In2CdS4 in R-3m, (0001) face / ML-r2SCAN+rVV10 / ionization potential (IP): 5.63 eV
HgKTe in Immm / ML-r2SCAN+rVV10 / valence-band hole effective mass: 0.44 m_0